Machine-learning estimates for materials that may not exist

Task: estimate the ML-r2SCAN+rVV10 result for amorphous Pt44In41Te15 oxide (remark: a learned potential made the glass).
Answer: formation energy -1.48 eV/atom

Task: estimate the ML-r2SCAN+rVV10 result for amorphous Ag17Sn4Te79 (remark: a learned potential made the glass).
Answer: formation energy 0.07 eV/atom

Task: estimate the ML-r2SCAN+rVV10 result for Ga0.45Te0.33Ag0.22 glass (remark: a learned potential made the glass).
Answer: formation energy -0.07 eV/atom

Q: What does ML-r2SCAN+rVV10 give for Al0.53Hf0.31La0.16O1.66 glass (remark: a learned potential made the glass)?
A: The formation energy is -3.50 eV/atom.

Q: What does ML-r2SCAN+rVV10 give for Sc0.79Ta0.21O1.71 glass (remark: a learned potential made the glass)?
A: The formation energy is -3.62 eV/atom.

Task: estimate the ML-r2SCAN result for N0.51Cu0.49 glass (remark: a learned potential made the glass).
Answer: formation energy 0.37 eV/atom

Q: What does ML-r2SCAN+rVV10 give for amorphous Fe42Si37B21 oxide (remark: a learned potential made the glass)?
A: The formation energy is -2.57 eV/atom.

Task: estimate the ML-r2SCAN+rVV10 result for Sn0.77Ge0.16Zr0.07Ox glass (remark: a learned potential made the glass).
Answer: formation energy -1.84 eV/atom

Task: estimate the ML-r2SCAN+rVV10 result for Ga0.52Ge0.34Se0.14 glass (remark: a learned potential made the glass).
Answer: formation energy -0.01 eV/atom

Q: What does ML-r2SCAN+rVV10 give for amorphous Si79Al15Zr6 oxynitride with 76% N (remark: a learned potential made the glass)?
A: The formation energy is -1.55 eV/atom.

Q: What does ML-r2SCAN+rVV10 give for amorphous In69Ga21Zn5Al5 oxide (remark: a learned potential made the glass)?
A: The formation energy is -1.89 eV/atom.

Q: What does ML-r2SCAN+rVV10 give for Si0.62H0.2C0.09O0.09 glass (1.943 g/cm3) (remark: a learned potential made the glass)?
A: The formation energy is -0.16 eV/atom.

Task: estimate the ML-r2SCAN+rVV10 result for a-(In2O3)0.57(TiO2)0.347(Y2O3)0.083 (remark: a learned potential made the glass).
Answer: formation energy -2.36 eV/atom

Q: What does ML-r2SCAN+rVV10 give for amorphous As28Si26Se46 (remark: a learned potential made the glass)?
A: The formation energy is -0.20 eV/atom.

Q: What does ML-r2SCAN give for amorphous W48Co47Si5 (remark: a learned potential made the glass)?
A: The formation energy is 0.25 eV/atom.

Task: estimate the ML-r2SCAN+rVV10 result for silicon lanthanum oxynitride glass (La/(Si+La) = 0.28, N/(N+O) = 0.55) (remark: a learned potential made the glass).
Answer: formation energy -2.14 eV/atom

Task: estimate the ML-r2SCAN result for non-crystalline W0.61Ir0.3Ti0.09 (remark: a learned potential made the glass).
Answer: formation energy 0.07 eV/atom

Task: estimate the ML-r2SCAN result for non-crystalline Fe0.61Co0.2B0.19 (remark: a learned potential made the glass).
Answer: formation energy 0.02 eV/atom

Task: estimate the ML-r2SCAN+rVV10 result for Si0.64Hf0.31Ti0.05O2 glass (remark: a learned potential made the glass).
Answer: formation energy -3.18 eV/atom

Task: estimate the ML-r2SCAN+rVV10 result for Al0.72B0.16Si0.08Zr0.04O1.56 glass (remark: a learned potential made the glass).
Answer: formation energy -3.10 eV/atom

Q: What does ML-r2SCAN+rVV10 give for Nb0.64Ga0.36O2.14 glass (remark: a learned potential made the glass)?
A: The formation energy is -2.57 eV/atom.

Task: estimate the ML-r2SCAN+rVV10 result for amorphous Ge36Sb26S38 (remark: a learned potential made the glass).
Answer: formation energy -0.07 eV/atom

Task: estimate the ML-r2SCAN+rVV10 result for amorphous Se84C16 at 2.202 g/cm³ (remark: a learned potential made the glass).
Answer: formation energy 0.16 eV/atom

Task: estimate the ML-r2SCAN+rVV10 result for Si0.6Ge0.26W0.14O2.14 glass (remark: a learned potential made the glass).
Answer: formation energy -2.51 eV/atom

Q: What does ML-r2SCAN+rVV10 give for N-C-Si glass (32 at.% C and 30 at.% Si, balance N, 2.580 g/cm3) (remark: a learned potential made the glass)?
A: The formation energy is -0.37 eV/atom.

Q: What does ML-r2SCAN+rVV10 give for C0.58Zr0.17H0.13Si0.12 glass (2.572 g/cm3) (remark: a learned potential made the glass)?
A: The formation energy is 0.07 eV/atom.

Task: estimate the ML-r2SCAN result for amorphous W51Zr22Al17Si10 alloy (at.%) (remark: a learned potential made the glass).
Answer: formation energy 0.02 eV/atom

Q: What does ML-r2SCAN+rVV10 give for amorphous Ba65Sc35 oxynitride with 62% N (remark: a learned potential made the glass)?
A: The formation energy is -1.94 eV/atom.

Q: What does ML-r2SCAN+rVV10 give for Te0.52Sb0.3Ge0.18 glass (remark: a learned potential made the glass)?
A: The formation energy is 0.05 eV/atom.

Task: estimate the ML-r2SCAN result for amorphous Ta57B27Nb16 (remark: a learned potential made the glass).
Answer: formation energy -0.16 eV/atom

Q: What does ML-r2SCAN+rVV10 give for Hf0.65Zr0.22Si0.13O2 glass (remark: a learned potential made the glass)?
A: The formation energy is -3.61 eV/atom.

Task: estimate the ML-r2SCAN result for non-crystalline Co0.73W0.2Zr0.07 (remark: a learned potential made the glass).
Answer: formation energy 0.17 eV/atom